Estimates only: a machine-learned model predicted what each named method would give, and no value below is a calculation or measurement. Some random noise has been added.

Checked the estimated r2SCAN best-site segregation energy (interface minus semiconductor interior) for one Cr atom in an interstitial position where Au (fcc) meets Si(001) (remark: an idealized interface) and got -0.62 eV.
Property: bulk-to-interface segregation energy; system: Ru on Ge(111) with the B_Ge substitutional defect at the interface (remark: an idealized interface); estimated r2SCAN value: -0.3 eV.
Entry for the Ru_i defect at the boundary between SiGe(001) and a film of Ni3Si (Cu3Au type) (remark: an idealized interface): estimated r2SCAN bulk-to-interface transfer energy (dopant energy at the best interface site minus that in the semiconductor) = -2.69 eV.
Method: estimated r2SCAN; property: best-site segregation energy; structure: a single N atom replacing Si at the junction of Tl and SiGe(110) (remark: an idealized interface); value: about -2.2 eV.
For an extra Ru atom between lattice sites at the plane of contact between Al and Ge(111) (remark: an idealized interface), the interface segregation energy (lowest-energy interface site minus semiconductor bulk site) at the estimated r2SCAN level of theory is -3.7 eV.
The predicted best-site segregation energy (interface minus semiconductor interior) for the O interstitial at an interface site in the amorphous CaO/Si(001) stack (remark: an idealized interface; a learned potential made the glass), using estimated r2SCAN, is -1.04 eV.
For the segregation energy (best interface site versus semiconductor bulk, negative values favour pile-up) of the Sc5Si3/Ge(001) interface with one S atom in an interstitial position (remark: an idealized interface), estimated r2SCAN yields -4.2 eV.
Estimated r2SCAN predicts the interfacial dopant segregation energy for As on a host lattice site at the plane of contact between Cu and Ge(110) (remark: an idealized interface) to be about -1.06 eV.
The segregation energy (negative when the best interface site is more stable than a site inside the semiconductor) obtained with estimated r2SCAN for P occupying one Si site at the plane of contact between Ti2Pd and Si(110) (remark: an idealized interface) is -1.9 eV.
Q: What is the estimated r2SCAN interface segregation energy (lowest-energy interface site minus semiconductor bulk site) for a single Bi atom replacing Si at the interface between Sc3Si5 and SiGe(110) (remark: an idealized interface)? A: -1.6 eV.
Estimated solute segregation energy (energy with the dopant at its preferred interface site less that with it in the semiconductor) for As occupying one Si site at the junction of Al (fcc) and SiGe(001) (remark: an idealized interface) (estimated r2SCAN): -0.7 eV.
The estimated r2SCAN prediction for the dopant segregation energy (positive if the dopant prefers the semiconductor interior to every interface site) of the Pt2Sn3/Si(001) heterointerface hosting Te on the Si sublattice (remark: an idealized interface) is about -1.9 eV.
The best-site segregation energy that estimated r2SCAN assigns to one Mo atom in an interstitial position placed at the ErSi-on-Ge(110) interface (remark: an idealized interface) is -2.7 eV.
The estimated r2SCAN value of the interface segregation energy (referenced to the dopant inside the semiconductor, negative if the best interface site attracts it) for the Sc_i defect located at the Si(111)/Nb6C5 (relaxed from COD 1536531) boundary (remark: an idealized interface) is -2.3 eV.
